- tetragonal Mg3Ni4Ga (space group No. 139): ML-r²SCAN bare plasma frequency ωpl 5.78 eV